Crystal & Space group & Case & Method & Ionization potential (IP) [eV] \\
\hline
tantalum niobium oxide TaNbO$_{5}$ & Pnma & (101) slab, from the bulk band edges & ML-HSE & 9.62 \\
CaBa(CO3)2 & R-3 & (0001) surface, from the bulk band edges & ML-r²SCAN & 5.47 \\